Estimates, from a fitted model

At room temperature the ML-estimated coefficient of thermal conductivity of Sr6Lu2W6O23 is approximately 2.4 W/m·K.

Summary
EuI3
ML-estimated thermal conductivity: 1.9 W/(m K)

The ML-estimated thermal conductivity κ of CoAs3.76V0.24O11 is of order 4.0 W/(m K).

Recall: the ML-estimated thermal conductivity of TiSe1.9Te0.1 (space group P-3m1) is 1.54 W/m·K.

For the model, Ag2P1.9As0.1PdO7 gets an ML-estimated room-temperature thermal conductivity of 0.42 W/(m K).

> what's the room-temperature ML-estimated thermal conductivity of BaV4Cu4H2O16?
3.3 W/(m K)